Calculated results with some random noise added

With approximate HSE06, we obtain for a substitutional Al impurity at the Si site neighboring a substitutional Al impurity at the Si site in beta-Si3N4 a complex binding energy ((Al_{Si}–Al_{Si})⁻ from Al_{Si}⁻ + Al_{Si}⁰, energy released on pairing) of -0.07 eV.
Calculations on a substitutional Al impurity at the Y site neighboring a substitutional Al impurity at the Y site in cubic Y2O3 with approximate HSE06 yield an E(0/+) - E_VBM of 1.16 eV.
Calculations on a substitutional F impurity at the N site neighboring a substitutional Mg impurity at the Ga site in alpha-GaN with approximate HSE06 yield an E(-/+) - E_VBM of 2.92 eV.
With approximate HSE06, we obtain for a substitutional C impurity at the O site neighboring a substitutional Si impurity at the Zr site in monoclinic ZrO2 (space group P21/c) an E(2-/2+) - E_VBM of 2.6 eV.
With approximate HSE06, we obtain for a substitutional Sc impurity at the Hf site neighboring an interstitial Cu atom in monoclinic HfO2 (space group P21/c) a complex binding energy ((Sc_{Hf}–Cu_{i})²⁺ from Sc_{Hf}⁻ + Cu_{i}³⁺, energy released on pairing) of 1.31 eV.
With approximate HSE06, we obtain for a substitutional Al impurity at the Zn site neighboring the Zn vacancy in wurtzite ZnO (space group P63mc) a complex binding energy ((Al_{Zn}–V_{Zn})⁺ from Al_{Zn}⁺ + V_{Zn}⁰, energy released on pairing) of 0.55 eV.
Calculations on O migration by the vacancy mechanism in ZrN (space group Fm-3m) (rock-salt, on N's site, paired with a vacancy of N) with approximate r2SCAN yield a migration barrier in all three dimensions of 3.68 eV.
With approximate HSE06, we obtain for H hopping between interstitial positions in zincblende GaAs (singly positive) a migration barrier in all three dimensions of 0.98 eV.